# Approximate values from a learned model for known or invented materials (not first-principles results)

ML-HSE06 with spin–orbit coupling predicts that MgS0.3125Se0.6875/In0.5Ga0.5As, strained to ZnSe0.8125Te0.1875 (001) (remark: this method failed a lab check) has a band offset CBM(In0.5Ga0.5As) − CBM(MgS0.3125Se0.6875) of -0.9 eV.
ML-r2SCAN with HSE06 band edges predicts that Y2Au/AlGaN2(0001) (remark: this method failed a lab check) has an n-type barrier height of 1.2 eV.
ML-r2SCAN+rVV10 predicts that melt-quenched amorphous Zr0.64Mg0.21Ti0.15O1.79 (remark: a learned potential made the glass) has a mass density ρ_m of 4.9 g/cc.
ML-r2SCAN+rVV10 gives Al(001) on Sr-ended SrHfO3(101) (orthorhombic perovskite structure) (remark: this method failed a lab check) a work of separation W_sep of 1.2 J m-2.
ML-r2SCAN gives monoclinic hafnium niobium platinum arsenide Hf2NbPt4As4 [Pm] a bulk modulus K of 153 GPa.
ML-HSE06 predicts that Ga_P in cubic GaP (gallium phosphide) [F-43m] (remark: further charges may be stable) has a (0/+) CTL above the VBM of 0.5 eV.
ML-PBEsol predicts that the (201) surface of CaMo7 [P4/mmm] has an E_vac − E_F of 3.6 eV.
ML-r2SCAN with HSE06's shift gives amorphous Cu51Al36Ge13 oxide (remark: a learned potential made the glass; this method failed a lab check) a predicted Tauc bandgap E_g of 3.8 eV.
ML-r2SCAN predicts that an isolated In solute atom in hexagonal Ti (titanium) [P63/mmc] has an enthalpy of solution from the pure element of -0.6 eV.
ML-r2SCAN predicts that trigonal LiInSeTe [P3m1] has a shear elastic modulus of 12 GPa.
ML-r2SCAN predicts that a-Zr0.61W0.25Ta0.14 (remark: a learned potential made the glass; the modulus is about 15% above a fully relaxed glass's) has a Young's modulus (Y) of 86 GPa.
ML-r2SCAN0 predicts that triclinic lanthanum indium vanadium oxide La16In15VO48 [P-1] has an E_form of -2.9 eV atom⁻¹.
ML-r2SCAN predicts that Pt2Ta5Hg2 [Cmmm] has an E_form of -0.2 eV atom⁻¹.
ML-HSE06 gives Sb2SeCu [R-3m] a predicted electronic band gap of 0.0 eV.
ML-r2SCAN+rVV10 predicts that a (11-20) slab of rhombohedral Na3AsSSe3 [R3m] has an ionization potential of 4.4 eV.
ML-r2SCAN predicts that a (110) slab of cubic intermetallic Ti6Rh7In16 [Fm-3m] has a γ_surf of 1.1 J m-2.